Surrogate-model predictions

## orthorhombic HfSi(210)/γ′-Cu₃Al(001) interface
estimated r2SCAN+rVV10 results
work of separation: 2.6 J/m²